This document contains no calculations or measurements, only machine-learned estimates of what each named method would give. Some random noise has been added.

The ML-predicted r2SCAN result for the relaxed separation energy per unit area of an overlayer of Sn(100) on Ti-ended Mn5Si3-type Ti5Si3(0001) with Cl impurities at 1.4e15 cm⁻² at the buried interface (remark: not checked against measurements) is about 0.1 J/m2.
As for In(101) in contact with rock salt-type LiF(110) across an interface containing 7.5 atoms/nm² of C (remark: this method failed a lab check: a work of adhesion's change between two substrates), the work of separation (relaxed separated slabs minus the joined interface, per unit area, with the impurity on its preferred side) with ML-predicted r2SCAN+rVV10 comes out at about 0.7 J/m2.
For Ag(001)/IrO2(101) (rutile structure) with an amount of Cr equivalent to 1.08 ML between film and substrate (remark: this method has passed no lab check, and failed one on pairs that react), the ML-predicted r2SCAN+rVV10 impurity-modified work of separation is 2.6 J/m².
If ML-predicted r2SCAN+rVV10 is used for BaO-ended cubic perovskite-type BaTiO3(001) coated with Fe(110), with 6.3 atoms of S per square nanometre at the boundary (remark: this method failed a lab check: a work of adhesion's change between two substrates), the resulting work of separation is 0.33 J/m².
For a film of Bi(0001) on V-ended VB2(0001) (aluminium diboride structure) with B at a coverage of 1.86 ML at the interface (remark: not checked against measurements), the ML-predicted r2SCAN relaxed film-substrate work of separation is 0.79 J/m².
System: the TiN(001)/Fe2P-type Pd2Si(11-21) interface with a sheet density of 4.7e14 S atoms per cm² (remark: not checked against measurements); functional: ML-predicted r2SCAN; relaxed separation work (lower of the values for leaving the impurity on the film or on the substrate): 0.6 J/m².
For reference, the ML-predicted r2SCAN film-substrate work of separation (including relaxation, with the impurity remaining on the surface where it is more stable) for Ti-ended TiB2(0001) (aluminium diboride structure) covered first with 12.6 atoms of C per square nanometre and then with Pd(111) (remark: not checked against measurements) is about 2.5 J/m².
System: an overlayer of TiAl(101) on Al-ended Ti2AlN(0001) (211 MAX structure) with an amount of Zr equivalent to 0.93 ML at the buried interface (remark: this method has passed no lab check, and failed one on pairs that react); functional: ML-predicted r2SCAN+rVV10; relaxed interfacial work of separation: about 3.4 J/m².
The ML-predicted r2SCAN number for the relaxed film-substrate work of separation of Ag(001) on MgF2(110) (rutile structure) with 6.1 atoms/nm² of S where the two meet (remark: not checked against measurements) is 0.5 J/m2.
For Pt(001) bonded to PdCoO2(01-12) (delafossite structure) with 8.7 atoms of C per square nanometre in between (remark: this method has passed no lab check, and failed one on pairs that react), the relaxed work of adhesion expected from ML-predicted r2SCAN+rVV10 is 2.1 J/m2.
The work of adhesion (energy per area to part the interface into relaxed surfaces, leaving the impurity where the energy is lower) that ML-predicted r2SCAN assigns to Zr-ended 211 MAX-type Zr2SnC(0001) coated with CuZn(110), with C at 1/3 monolayer coverage at the boundary (remark: not checked against measurements) is about 3.2 J/m².
